In(101)/TiN(110) interface by ML-r²SCAN+rVV10 (remark: this method failed a lab check) => work of separation W_sep 1.99 J/m2
crystalline Mo3ZrC4 on amorphous HfO2 by ML-DFT (r2SCAN) (remark: a learned potential made the glass; this method failed a lab check) => metal gate effective work function 4.21 eV
junction between InAs0.1875P0.8125 and CdSe on InAs(001) by ML-HSE06+SOC (remark: this method failed a lab check) => conduction band lineup (CdSe measured from InAs0.1875P0.8125) -0.08 eV
In2NBr3 (space group Pbcn) by ML-hybrid DFT (HSE06) => high-frequency dielectric constant 4.40
HfZr5Al3 (space group P63/mcm) by ML-DFT (r2SCAN) => modulus of rigidity 62 GPa
amorphous Au55Al31Si14 oxide by an ML model of a learned potential => mass density 4.20 g/cc
PbGd2Se4 (space group P2/m) by ML-r²SCAN+rVV10 => r2SCAN-BTE orientationally averaged lattice thermal conductivity at 300 K in the isotopically pure limit 1.36 W/m·K
Sc2RhSi2 (space group P4/mbm) by ML-DFT (r2SCAN) => free-carrier plasma frequency 3.23 eV
Ta7Cu3Pd9W14 (space group P-3m1) by ML-DFT (PBEsol) => resistivity ρ at 300 K 37.9 μΩ-cm
bilayer TaReTe4 by ML-r²SCAN+rVV10 (remark: this method failed a lab check) => ideal work of separation 0.347 J/m2
amorphous strontium silicon lanthanum oxide (Sr0.54Si0.34La0.12O1.4) by an ML model of a learned potential => mass density 4.17 g/cc
amorphous Ga-Si-O (cation ratio Ga:Si = 95:5) by ML-r²SCAN+rVV10 (remark: a learned potential made the glass) => ΔE_form -2.06 eV/atom